Machine-learning estimates, not calculations

ML-predicted HSE06 predicts that the Al_Ga–Ta_Ga complex in GaN (remark: shallow levels aren't counted) has a (+2/+1) double donor level below the conduction band of 0.7 eV.
ML-estimated HSE06 gives the P_O–Sn_Al complex in α-Al2O3 [R-3c, #167] (remark: shallow levels aren't counted) a (+4/+3) transition level below the conduction band of 6.66 eV.
ML-predicted HSE06 predicts that the Ba_In–Fe_i complex in InP (remark: shallow levels aren't counted) has a (0/−1) acceptor level below the conduction band of 0.06 eV.
ML-estimated HSE06 gives W on Ga's site next to interstitial H in β-Ga2O3 [C2/m] (remark: shallow levels aren't counted) a (+3/+2) triple donor level below the conduction band of 2.15 eV.